Machine-learning estimates, not calculations

Task: estimate the ML-r2SCAN result for iodine migration by the vacancy mechanism in ZnO (P63mc) (wurtzite, on O's site, paired with a vacancy of O, charge +1).
Answer: activation energy for migration 2.72 eV

Q: What does ML-predicted HSE06 give for a P_Hf substitution next to a carbon atom at an interstitial site in HfZrO4 (Pc) (an ordered alloy)?
A: The pair binding energy (P_Hf(+1) + C_i(-2) → P_Hf–C_i(-1)) is 2.3 eV.

Q: What does estimated HSE06 give for a complex of Mo substituting for Ti and interstitial H in rutile TiO2 (P42/mnm)?
A: The binding energy for E_F pinned at the host's own trapped hole's level is 0 eV.

Q: What does ML-HSE06 give for Y on the Ga sublattice as a nearest neighbour of C at a site normally held by Ga in wurtzite GaN (remark: shallow levels aren't counted)?
A: The +2/+1 level relative to the VBM is 0.35 eV.

Task: estimate the ML-predicted HSE06 result for a Li_i interstitial beside substitutional Na on the In sublattice in InGaZnO4 (P2/m) (an ordered alloy) (remark: shallow levels aren't counted).
Answer: ε(0/-1) − E_V 0.51 eV

Q: What does ML-estimated HSE06 give for C on N's site next to Zn on Al's site in wurtzite AlN?
A: The binding energy (positive if they attract) (C_N(+3) + Zn_Al(0) → C_N–Zn_Al(+3)) is 3.17 eV.

Task: estimate the ML-predicted r2SCAN result for P_O + V_O complex in charge state -1 in bixbyite Y2O3.
Answer: migration enthalpy 2.93 eV

Task: estimate the estimated HSE06 result for Y_B + V_B complex [-3] in BN (F-43m) (zinc-blende).
Answer: diffusion barrier 3.78 eV

Task: estimate the ML-estimated HSE06 result for substitutional Lu on the Ca site with substitutional Ti on the Ca site as its nearest neighbour in fluorite CaF2 (remark: shallow levels aren't counted).
Answer: (-1/-2) level measured from the valence band maximum 9.34 eV

Q: What does estimated HSE06 give for a complex of Zr occupying one Ge site and C on the O sublattice at nearest-neighbour separation in rutile GeO2?
A: The charge-neutral pair binding energy is -0.3 eV.

Task: estimate the ML-HSE06 result for a nearest-neighbor pair of an extra, interstitial H atom and an extra, interstitial Co atom in baddeleyite-type HfO2 (remark: shallow levels aren't counted).
Answer: transition level above valence band (0/-1) 4.49 eV

Task: estimate the ML-estimated r2SCAN result for the +3 state of W in interstitial configuration in Si2N2O (orthorhombic).
Answer: energy barrier for diffusion (excluding formation) 1.19 eV

Task: estimate the ML-predicted HSE06 result for the Na_Al substitutional defect in the first coordination shell of a vacant O site in θ-Al2O3.
Answer: energy gain upon Na_Al(-2) + v_O(0) → Na_Al–v_O(-2) 0.7 eV

Q: What does estimated HSE06 give for a Ga_Sn substitution next to a Li atom at an interstitial site in rutile SnO2 (P42/mnm)?
A: The fixed-charge binding energy for Ga_Sn(0) + Li_i(+1) → Ga_Sn–Li_i(+1) is 0.34 eV.

Q: What does estimated HSE06 give for diffusing Mn interstitials in the +2 charge state in HfSiO4 (zircon-type)?
A: The migration barrier is 0.36 eV.

Q: What does ML-predicted HSE06 give for the 1NN complex of the Sn_Si substitutional defect with one B atom in place of a host C atom in 4H-SiC (remark: shallow levels aren't counted)?
A: The 0/-1 charge-state transition energy above the VBM is 0.93 eV.

Q: What does ML-HSE06 give for the Lu-on-La substitution adjacent to a single Cr interstitial in hexagonal La2O3 (P-3m1) (remark: shallow levels aren't counted)?
A: The thermodynamic +1/0 level above the valence band is 3.72 eV.

Task: estimate the surrogate HSE06 result for S in place of one O atom beside substitutional P on the O sublattice in bixbyite In2O3 (remark: shallow levels aren't counted).
Answer: transition level above valence band (+7/+5) 0.59 eV

Q: What does estimated HSE06 give for B occupying one In site and the N interstitial on neighbouring sites in zinc-blende InP (F-43m)?
A: The binding energy in the neutral charge state is 0.73 eV.

Task: estimate the ML-estimated HSE06 result for the Zr_Sc-Cu_i complex in bixbyite Sc2O3.
Answer: equilibrium binding energy at the conduction band's bottom 0.39 eV

Task: estimate the ML-predicted HSE06 result for arsenic substituting for silicon next to a carbon atom at an interstitial site in α-quartz SiO2 (remark: shallow levels aren't counted).
Answer: transition level below conduction band (+1/0) 3.99 eV

Task: estimate the ML-estimated HSE06 result for Na on La's site next to Ti on Al's site in rhombohedral LaAlO3.
Answer: complex binding energy, Na_La(-2) + Ti_Al(0) → Na_La–Ti_Al(-2) 0.1 eV

Q: What does surrogate HSE06 give for a nearest-neighbor pair of silicon on the selenium site and oxygen substituting for selenium in 2H-WSe2 (remark: shallow levels aren't counted)?
A: The transition level for 0/-1 relative to the VBM is 0.59 eV.

Q: What does ML-estimated HSE06 give for a nearest-neighbor pair of an oxygen interstitial and phosphorus replacing an arsenic atom in zinc-blende AlAs?
A: The binding energy for P_As(0) + O_i(0) → P_As–O_i(0) is 0.35 eV.

Task: estimate the surrogate HSE06 result for the Cl-on-O substitution paired with N occupying one O site at nearest-neighbour distance in MgO (Fm-3m) (remark: shallow levels aren't counted).
Answer: ε(+1/0) − E_V 2.13 eV

Q: What does ML-estimated HSE06 give for the O monovacancy with a single O vacancy as its nearest neighbour in monoclinic ZrO2 (remark: shallow levels aren't counted)?
A: The ε(+1/0) referenced to the valence band edge is 4.12 eV.

Q: What does surrogate HSE06 give for the nearest-neighbour pair of Nb occupying one Mo site and Si occupying one S site in 2H-MoS2 (P63/mmc)?
A: The neutral binding energy is 0.22 eV.

Task: estimate the ML-estimated HSE06 result for the Ti_Ga substitutional defect and the Ti-on-Ga substitution side by side in monoclinic Ga2O3.
Answer: binding energy evaluated at mid-gap -0.31 eV

Q: What does surrogate HSE06 give for Zn replacing a Ge atom paired with an O_i interstitial in germanium?
A: The energy lowering upon pairing, Zn_Ge(-2) + O_i(0) + 2 h⁺ → Zn_Ge–O_i(0) is 0.21 eV.

Task: estimate the ML-HSE06 result for Sn on Si's site next to Ta on Si's site in β-Si3N4 (remark: shallow levels aren't counted).
Answer: -1/-2 level relative to the VBM 4.52 eV

Task: estimate the ML-HSE06 result for a single Hf atom replacing In with an interstitial C atom as its nearest neighbour in CuAu-I ordered InGaAs2 (an ordered alloy).
Answer: energy gain upon Hf_In(+1) + C_i(0) → Hf_In–C_i(+1) 0.43 eV

Q: What does ML-HSE06 give for W migration by the interstitial mechanism in ZnSe (F-43m) (zinc-blende, charge +1)?
A: The energy barrier for diffusion (excluding formation) is 1.04 eV.